Learned estimates of DFT results for possibly hypothetical materials (not calculations).

According to ML-r2SCAN, Zn₁₅V (#221) has a predicted band gap Eg of 0.00 eV. At the ML-r2SCAN+rVV10 level, TiIr₃ (110) [Pm3̄m] grown on ScAlN₂ (010) [Pmc2₁] [wurtzite (10-10)], lattice match 2 (remark: this method failed a lab check) shows an interface separation energy of 3.08 J/m².